Approximate values from a learned model for real and hypothetical materials (not first-principles results):

Compound	Symmetry	Case	Method	Remark	Result
a-Si0.55Ge0.34Zr0.11O2	-	-	ML-r2SCAN with HSE06's shift	a learned potential made the glass; this method failed a lab check	estimated E_g (Tauc) 5.90 eV
a-S46Sb54	-	-	ML-r2SCAN with HSE06's shift	a learned potential made the glass; this method failed a lab check	estimated E_g (Tauc) 0.86 eV
Pd3Al4Hg	R-3m	(11-26) face	ML-r²SCAN	-	E_vac − E_F 4.47 eV
Fr3Na3PuCr3F25	P21	at 300 K	ML-r²SCAN	-	lattice thermal conductivity κ_pure of isotopically pure material 0.51 W/m-K
Zr3N2	P63/mmc	(10-13) surface	ML-r²SCAN	-	E_vac − E_F 3.42 eV
Pnma Pd3B(010) on Pbcm CaNb2O4(010)	-	-	ML-r2SCAN+rVV10 with HSE06 band edges	this method failed a lab check	n-type Schottky barrier 2.10 eV
CsAl2AgTeSe3	P2_13	(100) face, from the bulk band edges	ML-HSE	-	ionization energy 5.72 eV
ZnPtF6	R-3	(01-12) face	ML-r²SCAN	-	ionization energy 8.87 eV
Lu3C2	C2/m	(80-1) surface	ML-GGA-PBEsol	-	E_vac − E_F 3.23 eV
La6Al9In5Sb12As8	Iba2	-	ML-r2SCAN and r2SCAN+rVV10	-	optical dielectric constant 13.7
K4CaTi4Te9	P-31m	(10-11) face	ML-r²SCAN	-	r²SCAN adsorption energy of OH -1.36 eV
ZrV7	P4/mmm	(104) face	ML-r²SCAN	-	E_vac − E_F 4.44 eV
IrNiIn	Pnma	(102) surface	ML-r²SCAN	-	specific surface energy 1.49 J m-2
LiSrCeS3	Pnma	V_Li defect, in the growth regime where the defect forms most readily	ML-r2SCAN with HSE06 band edges	further charges may be stable	defect formation energy at mid-gap 0.23 eV
MgInBO4	Pnma	at 300 K	ML-r²SCAN	-	lattice thermal conductivity κ_pure of isotopically pure material 8.8 W/m-K
Cs3Sr4Pu3I2O10	P-1	-	ML-r²SCAN	-	effective mass of a hole (m*_h) 34 m_0